Machine-learning estimates (not simulated directly).

LaSnBi (P4/nmm) by ML-r2SCAN+rVV10 (remark: without LO-TO splitting) => highest Γ-point phonon frequency 145 cm⁻¹
SrYb2GaOsWO11 (C2/c) by ML-r2SCAN (remark: without LO-TO splitting) => highest Γ-point phonon frequency 842 cm⁻¹
Sr2MgP2 (Ibam) by ML-r2SCAN+rVV10 (remark: without LO-TO splitting) => highest Γ-point phonon frequency 352 cm⁻¹
Al4La2O9 (P-3c1) by ML-r2SCAN+U (remark: without LO-TO splitting) => highest Γ-point phonon frequency 799 cm⁻¹